Estimates, from a fitted model

Columns: ML-estimated band gap [electron volts]; ML-estimated modulus of compression [gigapascals]
NaLaSi0.96Sn0.04S4, 3.6 36.3
Fe2NdO6Sc, 1.9 177
Mg3Te0.8Bi1.2, 0.43 39.4
Ag2SrSnTe4, 0.77 29.8
Bi2MoCl2O11, 3.4 37.8
germanium monoxide, 2.0 39.6
Rh2Se9V6, 0.51 83
Al0.89Sb0.11Se, 2.7 39.1
NaNb3W2O12, 1.7 163
Ca2MnGe2O7, 3.7 92
Mg0.7Cd0.3S, 3.9 60
OsS1.9O0.1, 1.9 216
Cu3TaS3.81Se0.19 (space group P-43m), 2.8 45.8
S0.96O0.04 (space group P3221), 2.8 9.6
NbAgS3, 0.8 86
Na2Br0.1In1.9SiS6, 3.3 26.1
CoO7Rb2V2, 2.0 40.3
Cu1.77Ni0.23O, 2.4 118
Bi1.99Ca0.01Se3, 0.32 40.4
Cs3Tb10C4Br21, 1.9 22.6
Ba0.95Rb0.05F2, 10.4 55
Fe0.17Zr0.9As0.1Se2, 0.68 59
Ba4InAgTe6, 1.6 33.7
Cu1.7Ag0.3ZnSnS4, 1.5 68
CaF0.4I1.6, 6.0 17.4
NaCs1.9K0.1Sb, 1.0 14.3
MnAsS (space group Pca21), 1.2 60
Zr0.43Ce0.57O2, 3.3 193
Ho2Si2Ag4Te2O15, 2.8 110
RhNb(PbO3)2, 1.6 144
SrHf0.19Ti0.81O3, 3.3 164
CdBiS2Br0.7F0.3, 1.8 42.2